{"compound": "Na3FeBr6", "space_group": "Fm-3m", "method": "ML-r2SCAN", "effective mass (holes) [m₀]": 3.3}
{"compound": "Sr2MgZn3Se6", "space_group": "P-1", "method": "ML-r2SCAN+rVV10", "effective mass (holes) [m₀]": 0.95}
{"compound": "BaRaSb2At2O4", "space_group": "P-1", "method": "ML-r2SCAN+rVV10, averaged at 300 K", "⟨m_h*⟩ [m₀]": 1.14}
{"compound": "LiGaSeS", "space_group": "Cc", "method": "ML-r2SCAN", "effective mass (holes) [m₀]": 0.82}
{"compound": "K2NaScO3", "space_group": "P2_1/c", "method": "ML-r2SCAN", "effective mass (holes) [m₀]": 11.0}
{"compound": "KTiHSe2O7", "space_group": "P-1", "method": "ML-r2SCAN+U", "effective mass (holes) [m₀]": 4.6}
{"compound": "Ba2VTe3Cl2", "space_group": "Pnma", "method": "ML-r2SCAN", "effective mass (holes) [m₀]": 3.6}
{"compound": "KNa3TiO4", "space_group": "P-1", "method": "ML-r2SCAN", "effective mass (holes) [m₀]": 14.3}
{"compound": "BaTe2O6", "space_group": "Cmcm", "method": "ML-r2SCAN", "effective mass (holes) [m₀]": 2.25}
{"compound": "Ba32As16Br7ClF8", "space_group": "P2/m", "method": "ML-r2SCAN+rVV10", "effective mass (holes) [m₀]": 2.52}
{"compound": "F22H17Ga", "space_group": "P2_1", "method": "ML-r2SCAN+rVV10", "effective mass (holes) [m₀]": 33}
{"compound": "CsKReI2Br4", "space_group": "C2/m", "method": "ML-r2SCAN+rVV10", "effective mass (holes) [m₀]": 2.53}
{"compound": "K2Ta4Zn2AuBr5O25", "space_group": "P1", "method": "ML-r2SCAN", "effective mass (holes) [m₀]": 9.5}
{"compound": "IrBr2Cl", "space_group": "P6_3mc", "method": "ML-r2SCAN+rVV10", "effective mass (holes) [m₀]": 2.96}
{"compound": "MgGa2Se4 (magnesium gallium selenide)", "space_group": "R-3m", "method": "ML-r2SCAN+rVV10", "effective mass (holes) [m₀]": 1.84}
{"compound": "Y2MnMoO6", "space_group": "P2_1/c", "method": "ML-r2SCAN+U", "effective mass (holes) [m₀]": 3.8}